Surrogate-model predictions for known or invented materials (not calculations)

We ran ML-r2SCAN+rVV10 with HSE06 band edges on the cubic C(110)/cubic RuSi(110) heterojunction and found that its valence band offset E$_{v}$(film) − E$_{v}$(substrate) is -0.94 eV. When the orthorhombic PdSe$_{2}$(001)/cubic Cu$_{3}$TaS$_{4}$(100) heterojunction is calculated with ML-r2SCAN+rVV10 with HSE06 band edges, the valence band offset E$_{v}$(film) − E$_{v}$(substrate) is 0.51 eV. We ran ML-r2SCAN+rVV10 with HSE06 band edges on the cubic ZnS(110)/SiO$_{2}$(100) (P4$_{1}$2$_{1}$2) heterojunction and found that its valence band offset E$_{v}$(film) − E$_{v}$(substrate) is 2.15 eV. When the B1 NaH(100)/orthorhombic perovskite BaTiO$_{3}$(010) heterojunction is calculated with ML-r2SCAN+rVV10 with HSE06 band edges, the valence band offset E$_{v}$(film) − E$_{v}$(substrate) is 1.63 eV. When P4/mbm KAlF4(001) on I4/mmm Sr4As2O(001) is calculated with ML-r2SCAN+rVV10 with HSE06 band edges, the valence band offset E$_{v}$(film) − E$_{v}$(substrate) is -6.17 eV. When C2/m Ga2O3(100) on Pnma Sb2Se3(100) is calculated with ML-r2SCAN+rVV10 with HSE06 band edges, the valence band offset E$_{v}$(film) − E$_{v}$(substrate) is -2.33 eV. We ran ML-r2SCAN+rVV10 with HSE06 band edges on the B3 AlSb(111)B/rhombohedral Sb$_{2}$S$_{3}$(0001) heterojunction and found that its valence band offset E$_{v}$(film) − E$_{v}$(substrate) is 0.83 eV. When the orthorhombic Bi$_{2}$GeO$_{5}$(110)/orthorhombic CaTiO$_{3}$(100) heterojunction is calculated with ML-r2SCAN+rVV10 with HSE06 band edges, the valence band offset E$_{v}$(film) − E$_{v}$(substrate) is 0.56 eV.